Approximate values: calculated results with some random noise added.

Approximate r2SCAN meta-GGA | Al in place of Ge or Si at the interface of Si0.75Ge0.25 on Si(001) (1.69×10¹⁴ per cm²) (remark: the alloy is an ordered stand-in) | energy of segregation to the interface from within Si0.75Ge0.25 | about 0.08 eV
Approximate HSE06 with spin–orbit coupling | substitutional B on Si site 2 of plane 5, with 4 Si nearest neighbors, in sample 20 of an amorphous Ti0.50Si0.50 contact to Si | segregation energy relative to the bulk | about -0.56 eV
The approximate HSE06 hybrid DFT functional places the migration barrier for 3D percolation for diffusion of interstitial Na in CaF2 (Fm-3m, fluorite-type, charge state +1) at 2.73 eV.
Here the migration barrier for 3D percolation for Ge migration by the vacancy mechanism in Sc2O3 (Ia-3, bixbyite, on Sc's site, paired with a vacancy of Sc, charge -2) is given by approximate r2SCAN meta-GGA as about 2.51 eV.
